Estimated by a model fitted to DFT

We ran ML-predicted HSE06 on a complex of the Mg-on-Hf substitution and interstitial Mn at nearest-neighbour separation in ferroelectric orthorhombic HfO2 and found that its binding energy (positive if they attract) (Mg_Hf(-2) + Mn_i(+4) → Mg_Hf–Mn_i(+2)) is 2.8 eV.
When substitutional Ti on the C sublattice paired with a H_i interstitial in 4H-SiC is calculated with ML-predicted HSE06, the neutral binding energy is 1.22 eV.
When Ge on Al's site next to In on Al's site in θ-Al2O3 in C2/m is calculated with ML-estimated HSE06, the binding energy (positive if they attract) (Fermi level at the conduction band's bottom) is 0.17 eV.
When one N atom in an interstitial position as a nearest neighbour of the Li-on-Ga substitution in wurtzite GaN is calculated with surrogate HSE06, the pair binding energy at total charge -1 is 2.26 eV.